# Machine-learning estimates for materials that may not exist (not calculations)

Q: What does ML-r2SCAN+rVV10 give for SrZn$_2$(BiO$_3$)$_2$ [P$\bar{3}$]?
A: The gap slope with pressure is -43 meV/GPa.

Task: estimate the ML-r2SCAN+rVV10 result for YGaSe3 [Cc].
Answer: gap slope with pressure -50 meV/GPa

Q: What does ML-r2SCAN+rVV10 give for BaGa2Te4 [I422]?
A: The gap slope with pressure is -86 meV/GPa.

Task: estimate the ML-r²SCAN result for SrMgCu$_2$Re$_2$O$_{12}$ [C222$_1$].
Answer: gap slope with pressure -4 meV/GPa

Q: What does ML-r²SCAN give for yttrium orthoniobate [C2/m]?
A: The gap slope with pressure is 10 meV/GPa.

Q: What does ML-r2SCAN+rVV10 give for C26H10Pd2N4S2 [P-1]?
A: The gap slope with pressure is -39 meV/GPa.

Task: estimate the ML-r²SCAN result for calcium sulphate [P2$_1$/c].
Answer: gap slope with pressure 87 meV/GPa